A fitted model's guesses for known or invented materials (not calculations)

glassy In$_{2}$O$_{3}$–ZnO–Ga$_{2}$O$_{3}$–GeO$_{2}$ (44.6 mol% In$_{2}$O$_{3}$, 33.8 mol% ZnO, 9.2 mol% Ga$_{2}$O$_{3}$, 12.3 mol% GeO$_{2}$)
functional: ML-r2SCAN meta-GGA
remark: a learned potential made the glass
static relative permittivity: 15

glassy Si$_{40}$Te$_{32}$As$_{18}$B$_{10}$
functional: ML-r2SCAN meta-GGA
remark: a learned potential made the glass
static relative permittivity: 14

glassy GeO$_{2}$–In$_{2}$O$_{3}$–ZnO (48.8 mol% GeO$_{2}$, 22 mol% In$_{2}$O$_{3}$, 29.3 mol% ZnO)
functional: ML-r2SCAN meta-GGA
remark: a learned potential made the glass
static relative permittivity: 12

glassy Al$_{2}$O$_{3}$–BaO–TiO$_{2}$ (39.9 mol% Al$_{2}$O$_{3}$, 32.2 mol% BaO, 28 mol% TiO$_{2}$)
functional: ML-r2SCAN meta-GGA
remark: a learned potential made the glass
static relative permittivity: 11

glassy W$_{39}$N$_{27}$B$_{24}$Si$_{10}$ (2.708 g/cm3)
functional: ML-r2SCAN meta-GGA
remark: a learned potential made the glass
static relative permittivity: 15

glassy S$_{39}$Te$_{31}$Al$_{21}$Si$_{9}$
functional: ML-r2SCAN meta-GGA
remark: a learned potential made the glass
static relative permittivity: 11

glassy TiO$_{2}$-PbO-Nb$_{2}$O$_{5}$ (molar ratio 88.2:9.2:2.6)
functional: ML-r2SCAN meta-GGA
remark: a learned potential made the glass
static relative permittivity: 33

glassy Se$_{52}$Ge$_{33}$Te$_{15}$
functional: ML-r2SCAN meta-GGA
remark: a learned potential made the glass
static relative permittivity: 11

glassy CaO–SiO$_{2}$ (61 mol% CaO, 39 mol% SiO$_{2}$)
functional: ML-r2SCAN meta-GGA
remark: a learned potential made the glass
static relative permittivity: 10

amorphous Ba72B28 oxynitride with 56% N
functional: ML-r2SCAN meta-GGA
remark: a learned potential made the glass
static relative permittivity: 16

amorphous La38Pb29Hf18Bi15 oxide
functional: ML-r2SCAN meta-GGA
remark: a learned potential made the glass
static relative permittivity: 22

amorphous Si44Ti44Y12 oxide
functional: ML-r2SCAN meta-GGA
remark: a learned potential made the glass
static relative permittivity: 12

glassy In$_{2}$O$_{3}$-Ga$_{2}$O$_{3}$-ZnO (36.1 mol% ZnO and 19.7 mol% Ga$_{2}$O$_{3}$, balance In$_{2}$O$_{3}$)
functional: ML-r2SCAN meta-GGA
remark: a learned potential made the glass
static relative permittivity: 15

amorphous Sb42As12Se46
functional: ML-r2SCAN meta-GGA
remark: a learned potential made the glass
static relative permittivity: 28

amorphous Zn47Ti41Na12 oxide
functional: ML-r2SCAN meta-GGA
remark: a learned potential made the glass
static relative permittivity: 19

glassy Ga$_{2}$O$_{3}$-In$_{2}$O$_{3}$-ZnO (34.7 mol% ZnO and 29.8 mol% In$_{2}$O$_{3}$, balance Ga$_{2}$O$_{3}$)
functional: ML-r2SCAN meta-GGA
remark: a learned potential made the glass
static relative permittivity: 14

glassy Te$_{50}$Ge$_{28}$Se$_{15}$W$_{7}$
functional: ML-r2SCAN meta-GGA
remark: a learned potential made the glass
static relative permittivity: 21

glassy In$_{2}$O$_{3}$–GeO$_{2}$–WO$_{3}$ (47.1 mol% In$_{2}$O$_{3}$, 33.8 mol% GeO$_{2}$, 19.1 mol% WO$_{3}$)
functional: ML-r2SCAN meta-GGA
remark: a learned potential made the glass
static relative permittivity: 14

glassy Al$_{2}$O$_{3}$–HfO$_{2}$–ZnO (32.5 mol% Al$_{2}$O$_{3}$, 54.3 mol% HfO$_{2}$, 13.2 mol% ZnO)
functional: ML-r2SCAN meta-GGA
remark: a learned potential made the glass
static relative permittivity: 14

amorphous Al85Ir15 oxide
functional: ML-r2SCAN meta-GGA
remark: a learned potential made the glass
static relative permittivity: 9

glassy Ta$_{2}$O$_{5}$–ZrO$_{2}$–K$_{2}$O (49.6 mol% Ta$_{2}$O$_{5}$, 40 mol% ZrO$_{2}$, 10.4 mol% K$_{2}$O)
functional: ML-r2SCAN meta-GGA
remark: a learned potential made the glass
static relative permittivity: 18

amorphous Cu74Sc14Zr9Hf3 oxide
functional: ML-r2SCAN meta-GGA
remark: a learned potential made the glass
static relative permittivity: 16

glassy Ge$_{45}$Se$_{37}$Te$_{18}$
functional: ML-r2SCAN meta-GGA
remark: a learned potential made the glass
static relative permittivity: 21

glassy ZnO-ZrO$_{2}$ (molar ratio 83:17)
functional: ML-r2SCAN meta-GGA
remark: a learned potential made the glass
static relative permittivity: 15

amorphous In67Sc13Co12Hf8 oxynitride with 25% N
functional: ML-r2SCAN meta-GGA
remark: a learned potential made the glass
static relative permittivity: 19

glassy Ta$_{2}$O$_{5}$–Al$_{2}$O$_{3}$–La$_{2}$O$_{3}$ (48 mol% Ta$_{2}$O$_{5}$, 27 mol% Al$_{2}$O$_{3}$, 25 mol% La$_{2}$O$_{3}$)
functional: ML-r2SCAN meta-GGA
remark: a learned potential made the glass
static relative permittivity: 17

glassy Si$_{0.51}$K$_{0.36}$B$_{0.13}$O$_{0.68}$N$_{0.47}$
functional: ML-r2SCAN meta-GGA
remark: a learned potential made the glass
static relative permittivity: 7.0

glassy SiO$_{2}$-Nb$_{2}$O$_{5}$-B$_{2}$O$_{3}$ (molar ratio 91.3:4.9:3.8)
functional: ML-r2SCAN meta-GGA
remark: a learned potential made the glass
static relative permittivity: 4.2

amorphous Sb84In16 oxide
functional: ML-r2SCAN meta-GGA
remark: a learned potential made the glass
static relative permittivity: 15

glassy Se$_{65}$Te$_{25}$Ga$_{10}$
functional: ML-r2SCAN meta-GGA
remark: a learned potential made the glass
static relative permittivity: 18

glassy ZrO$_{2}$-TeO$_{2}$ (molar ratio 53:47)
functional: ML-r2SCAN meta-GGA
remark: a learned potential made the glass
static relative permittivity: 19

glassy HfO$_{2}$–Ta$_{2}$O$_{5}$–Al$_{2}$O$_{3}$–Sc$_{2}$O$_{3}$ (67.5 mol% HfO$_{2}$, 15.9 mol% Ta$_{2}$O$_{5}$, 13.2 mol% Al$_{2}$O$_{3}$, 3.3 mol% Sc$_{2}$O$_{3}$)
functional: ML-r2SCAN meta-GGA
remark: a learned potential made the glass
static relative permittivity: 17